Approximate values from a learned model for materials that may not exist

CuFe₂Se₃I [#1] was studied in ML-HSE06, where its predicted energy gap equals 1.45 eV.

Pd₂PtCa [#82] was studied in ML-HSE06, where its predicted energy gap equals 0.00 eV.